crystal; space group; functional; remark; result
Gd2O2BrCl; #99; ML-r2SCAN+rVV10; -; magnetisation 0.000 T
Zn7Ni28Ag22Pd7; Pm; ML-DFT-r2SCAN; -; longitudinal sound speed 4.55 km/s
a-Si61N28C11 (density 2.512 g/cm³); -; ML-r2SCAN+rVV10; a learned potential made the glass; mean bond length 1.992 Å
Sr8Au2Zn; #12; ML-DFT-r2SCAN; -; plasmonic quality −ε1/ε2 at 633 nm 0.99